Within ML-r2SCAN+rVV10, amorphous Sn–In–Ga–O (18.8 at.% Sn, 8.7 at.% In, 8.7 at.% Ga and 63.8 at.% O) (remark: a learned potential made the glass) is found to have a Young's modulus E of 124 GPa.